Machine-learning estimates, not calculations

ML-predicted r2SCAN+rVV10 gives Fm-3m TiC(100) on Imma BaAg2(112) an ideal work of separation of 1.45 J m⁻².